Estimates from a network trained on simulations for possibly hypothetical materials.

crystal; space group; case; functional; remark; result
SnK2As2O6; P-3m1; tin vacancy (V_Sn) diffusion, ion charge: 1, path: the easiest; ML-r2SCAN on a learned potential's paths; -; activation barrier for hopping 2.0 eV
Ca4PSe2I; P2/m; -; ML-r2SCAN+rVV10; -; electron effective mass 0.4 m_0
VPt2 deposited on Ga2AsSb(110); -; -; ML-DFT-r2SCAN; -; interface energy E_int 0.5 J/m2
BeBa3Se4(100) surface; P-43m; -; ML-r2SCAN+rVV10; -; ionization potential 4.2 eV
Pd3Ag2Cr2Sc9Zr4(10-1) surface; C2; -; ML-DFT-r2SCAN; -; specific surface energy 1.5 J/m2
sulfuric anhydride(210) surface; Pmc21; -; ML-DFT-r2SCAN; -; ionization potential 9.7 eV
1L MoSe2 in contact with 1T-TaSe2; -; -; ML-r2SCAN+rVV10 with HSE06 band edges; this method failed a lab check; electron Schottky barrier 1.1 eV
Mg3Ti21Mo7Ru8W; Immm; -; ML-r2SCAN, quasi-harmonic to first order; -; α_V/3 at room temperature (r2SCAN) 7 ppm/°C
amorphous Al2O3–ZnO–SiO2–CaO (30.7 mol% Al2O3, 31.4 mol% ZnO, 23.5 mol% SiO2, 14.4 mol% CaO); -; -; ML-r2SCAN with HSE06's shift; "a learned potential made the glass; this method failed a lab check"; predicted Tauc optical gap 4.5 eV
Cu(111) on a KBr(110) (rock salt structure) substrate; -; -; ML-r2SCAN+rVV10 with HSE06 band edges; -; electron Schottky barrier 2.3 eV
P63/mcm Nb5N6(10-10) on an Immm K2PtS2(011) substrate; -; -; ML-r2SCAN+rVV10; this method failed a lab check; ideal work of separation (W_sep) 1.5 J/m2
OsZrHf14O32; P1; -; ML-DFT-r2SCAN; -; predicted E_g 1.1 eV
P-421m BaS3(001) on R-3c Al2O3(01-12); -; -; ML-r2SCAN+rVV10 with HSE06 band edges; -; valence-band edge of BaS3 above that of Al2O3 2.1 eV
monolayer BiOBr on HfSiS; -; -; ML-r2SCAN+rVV10; -; unrelaxed work of adhesion 0.2 J/m2
SrCa3Cr4Sn12As2; P4/mmm; (001) surface; ML-DFT-r2SCAN; -; work function Φ 3.7 eV
SnZrLa(110) surface; I4/mmm; -; ML-DFT-r2SCAN; -; specific surface energy 1.1 J/m2
amorphous SiO2–HfO2 dielectric stack incorporating a layer of Mo–Tc–O with cation fractions of 75% Mo and 25% Tc; -; -; ML-DFT-r2SCAN; "a learned potential made the glass; this method failed a lab check; the HfO2 is largely crystalline"; V_th shift -0.23 V
OsMn3LiO6; R-3c; neutral oxygen-site vacancy (V_O), in the oxygen-rich limit; ML-DFT-r2SCAN; -; formation energy 3.9 eV
Hf6BN3; P21/m; -; ML-DFT-r2SCAN; -; shear modulus G 112 GPa
GeW(111) surface; Fd-3m; -; ML-DFT-r2SCAN; -; work function Φ 4.8 eV
La6Co8Te7Br17; P213; -; ML-r2SCAN+rVV10; -; hole effective mass m_p* 13 m_0
Cu6As(10-10) surface; P63/m; -; ML-DFT-r2SCAN; -; work function Φ 4.7 eV
CaRb2F5; P-1; -; ML-DFT-r2SCAN; -; hole effective mass m_p* 16 m_0
GaP0.6875As0.3125/GaP, coherently strained to (110)-oriented GaP; -; -; ML-HSE06 + spin-orbit coupling; this method failed a lab check; conduction-band edge of GaP above that of GaAs0.3125P0.6875 0.1 eV
K0.5Na0.5NbO3/NaTaO3 on LaAlO3(001); -; -; an ML model of a dielectric-dependent hybrid + spin-orbit coupling; this method failed a lab check; valence-band edge of K0.5Na0.5NbO3 above that of NaTaO3 0.4 eV
Y3Au/a-ZrO2 interface; -; -; ML-DFT-r2SCAN; a learned potential made the glass; unrelaxed W_sep 4.4 J/m2
AlSb0.375As0.625/Cd0.5Zn0.5Se, coherently strained to (001)-oriented InP; -; -; ML-HSE06 + spin-orbit coupling; this method failed a lab check; valence-band edge of AlAs0.625Sb0.375 above that of Zn0.5Cd0.5Se 0.9 eV
amorphous ScLaO3 on 4H-SiC; -; -; ML-r2SCAN with hybrid band edges; "a learned potential made the glass; this method failed a lab check"; conduction band offset (ScLaO3 relative to 4H-SiC) 0.3 eV
ordered BeGe0.5Si0.5P2; I-4; temp. 300 K; ML-DFT-r2SCAN; -; isotopically pure lattice thermal conductivity 81 W m-1 K-1
ZnRu4Ti5; P4/mmm; neutral titanium-site vacancy (V_Ti), in the titanium-rich limit; ML-DFT-r2SCAN; -; formation energy 2.8 eV
amorphous Fe81Si15O4 (at.%); -; -; ML-DFT-r2SCAN; a learned potential made the glass; density (d) 7.0 g/cm^3
Al3Sc(111) on a HfSiO4(101) (zircon structure) substrate; -; -; ML-r2SCAN+rVV10; this method failed a lab check; separation work 1.3 J/m2